Learned estimates of DFT results for real and hypothetical materials.

amorphous S35Ge30Te15Se20
functional: ML-r2SCAN+rVV10
remark: a learned potential made the glass
Young modulus: 17.7 GPa

amorphous SiO₂/P₂O₅-doped TeO₂ (15.1 mol% SiO₂ and 7.5 mol% P₂O₅)
functional: ML-r2SCAN+rVV10
remark: a learned potential made the glass
Young modulus: 48.8 GPa